# Surrogate-model predictions for possibly hypothetical materials (not first-principles results)

ML-r²SCAN+rVV10 run on amorphous Zn54Si40Ga6 oxide (remark: a learned potential made the glass) finished: Young's modulus = 78 GPa
ML-DFT (r2SCAN) run on a-ZrO₂/crystalline NbTa interface (remark: a learned potential made the glass) finished: work of separation with slabs frozen at the interface geometry = 3.52 J/m^2
ML-hybrid DFT (HSE06) run on Na15Li14Ag7Te15Pd4S7 (space group Ibam) finished: estimated energy gap = 1.08 eV
ML-DFT (r2SCAN) run on Sr₂SnS₄ (space group No. 65), (131) facet finished: E_vac − E_VBM = 5.18 eV
ML-r²SCAN+rVV10 run on film of Cu(001) on tetragonal zirconia-type ZrO₂(101) (remark: this method failed a lab check) finished: W_sep = 1.05 J/m^2
ML-r²SCAN+rVV10 run on InCr₅Se₈ (space group No. 12), (40-1) facet, from the bulk band edges finished: E_vac − E_VBM = 5.15 eV
ML-DFT (r2SCAN) run on LaZn3As3 (space group P63/mmc) finished: estimated energy gap = 0.38 eV
ML-hybrid DFT (HSE06) run on orthorhombic Sc₂W₃O₁₂, magnesium-on-scandium substitution (remark: further charges may be stable) finished: transition level ε(+/0) measured from the VBM = 0.30 eV